Machine-learning estimates, not calculations

| Formula | Functional | Remark | Result |
|---|---|---|---|
| P4/nmm HfSiS(001)/Im-3m Cr(100) interface | surrogate r2SCAN+rVV10 | - | work of separation (WoS) 1.44 J m⁻² |
| I41/a BaAu2O4(112) on Fm-3m LiBr(110) | surrogate r2SCAN+rVV10 | - | work of separation (WoS) 1.14 J m⁻² |
| Pm-3m MgPd(100)/I-4 Ni3P(100) interface | surrogate r2SCAN+rVV10 | - | work of separation (WoS) 3.43 J m⁻² |
| Hf(0001) on MgB-ended aluminium diboride-type MgB2(10−14) | surrogate r2SCAN+rVV10 | this method has passed no lab check, and failed one on pairs that react | interfacial cleavage energy 3.66 J m⁻² |
| Pm-3m YPt3(100)/P6/mmm HfB2(10-11) interface | surrogate r2SCAN+rVV10 | - | work of separation (WoS) 4.58 J m⁻² |
| Pbam Ru5Si3(110)/P-3m1 Co2AlSi2(01-11) interface | surrogate r2SCAN+rVV10 | - | work of separation (WoS) 4.49 J m⁻² |
| Fm-3m Rh(100) on Pm-3n Nb3Pt(111) | surrogate r2SCAN+rVV10 | - | work of separation (WoS) 5.43 J m⁻² |
| Pm-3m TiRe(110) on Fd-3m ZrW2(110) | surrogate r2SCAN+rVV10 | - | work of separation (WoS) 5.55 J m⁻² |
| Pmn21 Ag3PS4(100)/Pn-3m Ag2O(100) interface | surrogate r2SCAN+rVV10 | - | work of separation (WoS) 1.17 J m⁻² |
| Pt(001) on FeB-type ZrSi(111) | surrogate r2SCAN+rVV10 | this method has passed no lab check, and failed one on pairs that react | interfacial cleavage energy 5.13 J m⁻² |
| P4/mmm TiAlN2(001) [rock salt (100)]/Fm-3m Na2Te(110) interface | surrogate r2SCAN+rVV10 | this method failed a lab check: work of separation | work of separation (WoS) 0.64 J m⁻² |
| Pm-3m PrCd(111)/P6/mmm ScB2(10-11) interface | surrogate r2SCAN+rVV10 | - | work of separation (WoS) 2.15 J m⁻² |